# A fitted model's guesses for possibly hypothetical materials (not simulated directly)

Task: estimate the ML model of the study of a defect (r²SCAN, against HSE06's band edges) result for interstitial N in In4Sn3O12 (P-1) (remark: further charges may be stable).
Answer: ΔHf of the defect at EF = E_VBM + Eg/2 in its most favorable growth limit 3.68 eV

Q: What does ML-r²SCAN give for a single cobalt impurity atom in face-centered tetragonal In?
A: The ΔH_sol (elemental solute reference) is 1.48 eV.

Task: estimate the ML-r²SCAN result for Ti3MnC4 (Cmmm).
Answer: shear modulus 199 GPa

Task: estimate the ML-r²SCAN+rVV10 result for C₆H₄N₃NaO₃S (No. 14).
Answer: hole effective mass 10.9 m₀

Task: estimate the ML-r²SCAN+U result for Ba(NiO)₂(NO₄)₂ (No. 8) (at 300 K).
Answer: isotopically pure lattice thermal conductivity 1.21 W m⁻¹ K⁻¹

Task: estimate the ML-r²SCAN+rVV10 with HSE06 band edges result for La₂BiO₂(101) (I4/mmm) on a Lu₂SiO₅(111̄) (C2/c) substrate (remark: this method failed a lab check).
Answer: electron Schottky barrier 1.92 eV

Q: What does ML-r²SCAN+rVV10 give for KCu2AsO4 (P-42c)?
A: The formation energy from the elements is -1.20 eV per atom.

Task: estimate the ML-r²SCAN+rVV10 with HSE06 band edges result for YNiSb(110) (F4̄3m) on a ZrO₂(110) (P2₁/c) substrate.
Answer: hole barrier from the film into the substrate 4.01 eV